| crystal | space group | system | functional | remark | result |
|---|---|---|---|---|---|
| MgHg2Cd2Se5 | I-4m2 | S at an interstitial site | an ML model of the study of a defect (r2SCAN+rVV10, against HSE06's band edges) | further charges may be stable | defect formation energy (DFE) with EF at the center of the band gap, under defect-favoring growth conditions 1.48 eV |
| Rb2GeSi3O9 | P63/m | (10-10) surface, from the bulk band edges | ML-HSE06 | - | valence band maximum below the vacuum level 7.65 eV |
| Sn(PO4)(OH) | P-1 | - | ML-r2SCANh | without LO-TO splitting | maximum zone-center phonon frequency (no LO-TO splitting) 3630 cm-1 |
| niobium monoselenide | R3m | - | ML-r2SCAN+rVV10 | - | average linear thermal expansivity at T = 300 K 8.9 ppm/K |
| Cs2Pb2Si2O7 | P-3m1 | (01-11) surface, from the bulk band edges | ML-r²SCAN | - | valence band maximum below the vacuum level 5.09 eV |
| Sc2ZrNiAg2Al3 | C2/m | - | ML-r²SCAN | - | plasma frequency ωp 3.06 eV |
| NdNi2As2 | Ama2 | - | ML-PBEsol | 4f levels left out | predicted band gap Eg 0.00 eV |
| SrPdCuIn | R3m | - | ML-r²SCAN | - | plasma frequency ωp 5.89 eV |
| Pd9Bi2Te | P4/mmm | - | ML-r²SCAN | - | heat of formation -0.20 eV per atom |
| La3InO6 | Cmc21 | interstitial H | an ML model of the study of a defect (r2SCAN, against HSE06's band edges) | further charges may be stable | defect formation energy (DFE) with EF at the center of the band gap, under defect-favoring growth conditions 0.16 eV |
| melt-quenched amorphous W0.46Sn0.34Si0.2O2.46 | - | - | ML-r2SCAN+rVV10 | a learned potential made the glass | mass density ρm 5.25 g/cm³ |
| Sc10Ga5Co3Ru2(001) surface | F222 | - | ML-PBEsol | - | E_vac − EF 3.49 eV |
| zinc selenogallate | I-4 | Au at the Zn position | ML-r2SCAN with HSE06 band edges | further charges may be stable | ε(0/-1) − Ev 0.98 eV |
| Al0.0625Ga0.9375As0.25Sb0.75–Hg0.25Zn0.25Mg0.5Se heterointerface, coherently strained to (110)-oriented InP | - | - | ML-HSE06 with spin–orbit coupling | this method failed a lab check | VBO (Al0.0625Ga0.9375As0.25Sb0.75 − Hg0.25Zn0.25Mg0.5Se) 1.71 eV |
| CaZrBr6 | C2/m | - | ML-HSE06 | - | predicted band gap Eg 3.54 eV |
| MgSnP2 | Pbam | Au on Mg's site | ML-r2SCAN+rVV10 with HSE06 band edges | further charges may be stable | ε(0/-1) − Ev 0.77 eV |